Machine-learning estimates, not calculations

## ZnAl2Te4(100) (I-4) on Cu2WS4(001) (I-42m)
ML-estimated r2SCAN+rVV10 results
interface separation energy: 0.15 J/m²

## Re(10-11) (P63/mmc) on TiSi2(010) (Fddd)
ML-estimated r2SCAN+rVV10 results
interface separation energy: 4.74 J/m²

## HgIn(10-14) (R-3m) on ZrSi2(010) (Cmcm)
ML-estimated r2SCAN+rVV10 results
interface separation energy: 2.02 J/m²

## MgB2(10-11) (P6/mmm) on AlAs(110) (F-43m)
ML-estimated r2SCAN+rVV10 results
remark: this method failed a lab check: work of separation
interface separation energy: 1.32 J/m²

## Fddd TiSi2(001) on I4/mmm VNi3(112)
ML-estimated r2SCAN+rVV10 results
interface separation energy: 4.98 J/m²

## Nb3Ge(111) (Pm-3n) on Sr(10-10) (P63/mmc)
ML-estimated r2SCAN+rVV10 results
interface separation energy: 1.94 J/m²

## RuO2(100) (P42/mnm) on Cu3Al(100) (Pmmn)
ML-estimated r2SCAN+rVV10 results
interface separation energy: 2.6 J/m²

## LaBi(100) (Fm-3m) on Ca3PN(100) (Pm-3m)
ML-estimated r2SCAN+rVV10 results
remark: this method failed a lab check: work of separation
interface separation energy: 1.28 J/m²

## YSi2(10-10) (P6/mmm) on RuO2(110) (P42/mnm)
ML-estimated r2SCAN+rVV10 results
interface separation energy: 3.06 J/m²

## Pd(110) (Fm-3m) on Si3N4(10-10) (P31c)
ML-estimated r2SCAN+rVV10 results
remark: this method failed a lab check: work of separation
interface separation energy: 2.58 J/m²

## Ag2SiO3(010) (P212121) on KPrTe2(10-14) (R-3m)
ML-estimated r2SCAN+rVV10 results
interface separation energy: 1.38 J/m²

## WC(11-20) (P-6m2) on CuGaS2(103) (I-42d)
ML-estimated r2SCAN+rVV10 results
remark: this method failed a lab check: work of separation
interface separation energy: 2.71 J/m²

## Ag2ZnSiS4(010) (Pc) on Ag3AsS4(010) (Pmn21)
ML-estimated r2SCAN+rVV10 results
interface separation energy: 0.71 J/m²

## NiSb2(101) (Pnnm) on Ni5Ge3(100) (C2)
ML-estimated r2SCAN+rVV10 results
interface separation energy: 2.37 J/m²

## Ag(110) (Fm-3m) on SrZn2P2(10-11) (P-3m1)
ML-estimated r2SCAN+rVV10 results
remark: this method failed a lab check: work of separation
interface separation energy: 1.02 J/m²

## TaRu(110) (P4/mmm) on Y2Ge2O7(100) (P43212)
ML-estimated r2SCAN+rVV10 results
remark: this method failed a lab check: work of separation
interface separation energy: 2.48 J/m²